Approximate values from a learned model for possibly hypothetical materials.

crystal	theory	remark	electron barrier height [eV]
Ga on an O-terminated diamond(110) substrate	ML-r2SCAN with HSE06 band edges	this method failed a lab check	3.9